Within ML-r²SCAN+rVV10, C16Cl18Br2N2Zn in P21/m is found to have a predicted band gap of 3.21 eV.
Within ML-r²SCAN+rVV10, monoclinic Au2LiNaSe4 in C2/m, #12 is found to have a bulk modulus of 32.7 GPa.